Estimates from a network trained on simulations (not simulated directly):

[ML-r2SCAN+rVV10 with HSE06 band edges] Fm-3m NaBr(100) on P-4m2 CdZnTe2(100) [zincblende (110)]: band offset VBM(NaBr) − VBM(CdZnTe₂) = -2.12 eV
[ML-HSE06] Na₂Ge₂S₃ (No. 8): predicted energy gap = 2.15 eV
[ML-r²SCAN] crystalline Os₃WN₄–a-Al₂O₃ interface (remark: a learned potential made the glass): ideal work of separation with unrelaxed surfaces = 1.30 J m⁻²
[ML-r²SCAN] amorphous SiO₂/HfO₂ interface modified by an oxide layer of 75 at.% Ac and 25 at.% Ge on a cation basis (remark: a learned potential made the glass; this method failed a lab check; the HfO2 is largely crystalline): change in threshold voltage = -0.531 V
[ML-HSE06] Ti₂SiN₄ (No. 62), V_Si defect (remark: further charges may be stable): (+/0) defect level above the top of the valence band = 1.25 eV
[ML-r²SCAN] Ta₂Tc₂C₃ (No. 12): bulk modulus B = 268 GPa
[ML-r²SCAN] BrF₅(010) surface (No. 62): ionization potential = 9.72 eV
[ML-r2SCAN+rVV10] Sn6Te5S (C2/m), (001) surface: work function = 4.10 eV